Approximate values: calculated results with some random noise added.

Based on approximate HSE06 hybrid DFT, the metastable (0/-) thermodynamic transition level below the conduction band edge for a Sn-on-Hf substitution paired with a Sr-on-Hf substitution in baddeleyite-type HfO₂ (remark: the host may rearrange around Sn_Hf–Sr_Hf(0)) is estimated at about 4.29 eV.
Here the metastable (2-/3-) thermodynamic transition level above the valence band edge for a Ta-on-Hf substitution paired with a missing Zr atom in ordered Hf₀.₅Zr₀.₅O₂ (Pc, no. 7, ordered alloy structure) (remark: Ta_Hf–v_Zr can rearrange into a lower defect) is given by approximate r2SCAN meta-GGA as 0.49 eV.
Note on V2B3 on InGaAs2(001) (remark: this method failed its lab check): φBn with approximate r²SCAN with HSE06 band edges is about -0.2 eV.
In this work, the metastable donor ionization energy (+/0) for an In-on-Sn substitution paired with a N-on-O substitution in rutile SnO₂ at the approximate HSE06 hybrid DFT level is 0.97 eV.
Estimated (-/2-) thermodynamic transition level below the conduction band edge for a Se-on-P substitution paired with a missing In atom in cubic InP (F-43m, no. 216) (remark: Se_P–v_In can rearrange into a lower defect) (approximate HSE06 hybrid DFT): 1.11 eV.
The approximate HSE06 hybrid DFT E_bind (positive means attraction) for neutral pair from neutral constituents for a Ge-on-Si substitution paired with interstitial Li in α-quartz SiO₂ is 1.53 eV.
Based on approximate HSE06 hybrid DFT, the E_bind (positive means attraction) for neutral pair from neutral constituents for a Fe-on-Ga substitution paired with interstitial Li in α-GaN is estimated at about 0.72 eV.
In approximate r2SCAN meta-GGA, the work of separation W_sep without relaxation associated with a BeMo gate on ZrO₂ (remark: a learned potential made the glass) is 2.8 J/m2.
For the change in n-type Schottky barrier height for As for Si in the film (site 5, with 8 Ti and 1 Ge as neighbours) at a contact of amorphous Ti0.62(Si,Ge)0.38 on Si0.5Ge0.5, sample 1, the approximate r²SCAN (VASP, relaxed) value is about 0.0 eV.
We consider B on Si's site next to S on C's site in 4H-SiC (P63mc), for which the approximate HSE06 hybrid DFT E_bind (positive means attraction) for neutral pair from neutral constituents is 3.8 eV.
Within the approximate HSE06 hybrid DFT approximation, the E_bind (positive means attraction) for (v_{Si}–Oᵢ)⁻ from v_{Si}⁻ + Oᵢ⁰ for a vacancy of Si next to interstitial O in β-Si3N4 (P63/m) (remark: v_Si–O_i(-1) can rearrange into a lower defect; v_Si–O_i can rearrange into a lower defect; v_Si can rearrange into a lower defect) takes the value about 2.47 eV.
What does approximate HSE06 hybrid DFT give for the valence band lineup (GaAs measured from Ge) of the GaAs/Ge(001) interface? -0.81 eV.
According to approximate r²SCAN+rVV10 with HSE06 band edges, the conduction band lineup (film measured from the substrate) for a film of HfPdSn(110) on OsSb₂(110) equals about 0.29 eV.
For a substitutional Pb impurity (Ge or Si site) at the Si₀.₇₅Ge₀.₂₅-on-Si(001) interface (areal density 1.69 × 10¹⁴ cm⁻²) (remark: the alloy is an ordered stand-in), we find the approximate r2SCAN meta-GGA change in the band discontinuities (Si₀.₇₅Ge₀.₂₅ minus silicon) to be about 0.0 eV.
For a system consisting of R-3 SbI3(01-12) on P4mm PbTiO3(100), the approximate r²SCAN+rVV10 with HSE06 band edges valence band lineup (film measured from the substrate) is -0.17 eV.
Approximate r2SCAN meta-GGA | N in Pt at 800 K | GB segregation free energy | -0.2 eV
